Q: What does ML-r2SCAN+rVV10 give for Ge20H13ClO3 (No. 2)?
A: The valence-band hole effective mass is 1.0 m_e.

Task: estimate the ML-r2SCAN+rVV10 result for BaSnS2 (No. 62).
Answer: valence-band hole effective mass 0.9 m_e

Q: What does ML-r2SCAN+rVV10 give for C15Ag8N2OS (No. 4)?
A: The valence-band hole effective mass is 0.8 m_e.

Task: estimate the ML-r²SCAN result for Ca4Sb6O13 (No. 38).
Answer: valence-band hole effective mass 1.8 m_e

Q: What does ML-r²SCAN give for CaPMoO6 (No. 163)?
A: The valence-band hole effective mass is 6 m_e.

Task: estimate the ML-r2SCAN+rVV10 result for B8AsC2N (No. 14).
Answer: valence-band hole effective mass 0.6 m_e

Task: estimate the ML-r2SCAN+rVV10 result for Sn6H4ClN3O4 (No. 182).
Answer: valence-band hole effective mass 1.9 m_e

Q: What does ML-r²SCAN give for Zr2WO4(AsO4)2 (No. 60)?
A: The valence-band hole effective mass is 10 m_e.

Q: What does ML-r2SCAN+rVV10 give for C6H4N3NaO3Te (P21/c)?
A: The valence-band hole effective mass is 5 m_e.

Q: What does ML-r²SCAN give for SrGdCuSe2Te (Cmcm)?
A: The valence-band hole effective mass is 0.7 m_e.

Q: What does ML-r2SCAN+rVV10 give for N13H16O4 (No. 186)?
A: The valence-band hole effective mass is 14 m_e.

Task: estimate the ML-r2SCAN+rVV10, averaged at 300 K result for ZnCdO2 (No. 166).
Answer: avg. mh* 1.2 m_e